Machine-learning estimates, not calculations

We ran ML-r2SCAN+rVV10 on I4/mmm HfH₂(101) on top of P2₁2₁2₁ GeF₂(100) (remark: this method failed a lab check: work of separation) and found that its W_sep is 0.62 J m⁻². When Pnma PtGe(001) on top of I4₁/amd GdVO₄(110) is calculated with ML-r2SCAN+rVV10 (remark: this method failed a lab check: work of separation), the W_sep is 0.86 J m⁻². We ran ML-r2SCAN+rVV10 on Fm-3m Rb₂Se(110) on top of I-42d CuInS₂(110) and found that its W_sep is 0.83 J m⁻². We ran ML-r2SCAN+rVV10 on Pm-3n Nb₃Au(100) on top of Pm-3m LaZn(110) and found that its W_sep is 2.77 J m⁻².